Neither calculated nor measured, every value below is a machine-learned model's estimate of what the named method would find. Some random noise has been added.

Checked the ML-HSE06 binding energy (positive if they attract) (between neutral defects) for substitutional In paired with substitutional Sc in diamond cubic Si and got 0.57 eV.
This section concerns interstitial Al next to interstitial vanadium in Si2N2O (Cmc21), whose binding energy E_b for neutral pair from neutral constituents (isolated defects minus complex) in ML-HSE06 is 1.9 eV.
Note that the ML-HSE06 E_bind (neutral pair from neutral constituents, positive if bound) for a vacancy–Be defect pair (V_Sn–Be_Sn) in rutile SnO2 is about 2.5 eV.
ML-HSE06 puts the stepwise interstitial binding energy for the dopant-decorated vacancy BiV in elemental silicon-I with the Pt interstitial attached (remark: all defects neutral) at about 3.7 eV.
The relaxed interfacial work of separation that ML-r2SCAN+rVV10 assigns to an overlayer of Nb(110) on NaCl(110) with Zr at 0.35 monolayer coverage at the buried interface (remark: this method failed a lab check: a work of adhesion's change between two substrates) is 0.83 J/m^2.
Modelling the Lu/Si(110) heterointerface hosting In at a site normally held by Si (remark: an idealized interface) with ML-r²SCAN, one finds that the dopant segregation energy is -1.49 eV.
In the ML-r2SCAN+rVV10 description of RuB2(110) coated with Cu(001), with Cl impurities at 4.6e14 cm⁻² at the boundary (remark: this method has passed no lab check, and failed one on pairs that react), the work of separation (relaxed, with the impurity staying on whichever surface gives the lower energy) is 1.4 J/m^2.
Note that the ML-r²SCAN dopant segregation energy for the Au_i defect at the buried interface of W-covered Si(001) (remark: an idealized interface) is -2.9 eV.
We report the ML-HSE06 complex binding energy (energy cost of separating the pair) for neutral pair from neutral constituents for an interstitial Au atom complexed with Sb replacing Si in zinc-blende GeSi (F-43m, an ordered alloy) as 0.8 eV.
With the ML-r2SCAN+rVV10 functional, the film-substrate work of separation (including relaxation, with the impurity remaining on the surface where it is more stable) for the Pd(111)/MgAl2O4(001) interface with a sheet density of 2.3e14 B atoms per cm² (remark: this method failed a lab check: a work of adhesion's change between two substrates) works out to about 1.2 J/m^2.
The ML-HSE06 value of the incremental binding energy (separate cluster and interstitial minus the combined complex, all neutral) for a complex of one vacancy and two Se on adjoining lattice sites in diamond-cubic germanium (Fd-3m) with one Mn atom in an interstitial position attached is 2.9 eV.
The ML-HSE06 value of the association energy for neutral pair from neutral constituents (> 0 is attractive) for Al substituting for Ge next to an interstitial Au atom in zinc blende Si0.5Ge0.5 (chemically ordered alloy) is 1.0 eV.
The ML-HSE06 result for the total association energy (energy released when the vacancy and all dopants come together, all species neutral) of the vacancy-centred BiSn2V cluster in Ge is about 2.5 eV.
For the a-Lu0.8Nb0.2O1.7/Ge(001) interface with a single In atom replacing Ge (remark: an idealized interface; a learned potential made the glass), ML-r²SCAN gives the interfacial segregation energy as -0.63 eV.
The predicted separation energy per unit area (after relaxation, impurity kept on the side that minimizes the energy) for the Sn(100)/Ti-terminated Ti3SiC2(0001) interface with B at a dose of 1.1e15 cm^-2 (remark: this method has passed no lab check, and failed one on pairs that react), using ML-r2SCAN+rVV10, is about 2.1 J/m^2.
